However they are worded, all statements below give machine-learned estimates of the named method's results, not calculations or measurements. Some random noise has been added.

Method: surrogate r2SCAN+rVV10; property: relaxed work of adhesion; structure: the Sn(100)/rock salt-type TaN(110) stack with O at 0.62 monolayer coverage between the layers (remark: this method has passed no lab check, and failed one on pairs that react); value: 0.6 J/m².
In this work, the pair stabilization energy (energy saved by combining two neutral defects into a neutral complex) for a defect pair in LaAlO3 with the O interstitial next to interstitial Na at the surrogate HSE06 level is 2.88 eV.
If you need the interface segregation energy (referenced to the dopant inside the semiconductor, negative if the best interface site attracts it) for Mn at an interstitial site at the interface between Lu3Si5 and Ge(110) (remark: an idealized interface), surrogate r2SCAN gives -3.7 eV.
For the separation energy per unit area (after relaxation, impurity kept on the side that minimizes the energy) for an interface holding Mn impurities at 2.6e14 cm⁻² between CoAl(110) and ε-TaN-type TaN(11-20) (remark: not checked against measurements), the surrogate r2SCAN value is 1.9 J/m².
Question: For one Na atom in an interstitial position added to a cluster of two Ga substituted next to a vacancy in germanium (remark: all defects neutral), what is the incremental interstitial binding energy in surrogate HSE06? Answer: about 1.9 eV.
With the surrogate r2SCAN functional, the energy of segregation (dopant at the optimal interface site minus dopant in the semiconductor) for Al at an interstitial site located at the Ge(110)/YIr2 boundary (remark: an idealized interface) works out to -3.98 eV.
Property: binding energy (neutral pair relative to its separate neutral parts, positive if bound); system: the B interstitial taken up by a vacancy on the Zn sublattice in ZnSe (F-43m); surrogate HSE06 value: 5.24 eV.
For reference, the surrogate r2SCAN relaxed separation energy per unit area for the Pt(111)/Ni2B(101) (CuAl2 structure) interface with F impurities at 6.3e14 cm⁻² (remark: not checked against measurements) is about 0.7 J/m2.
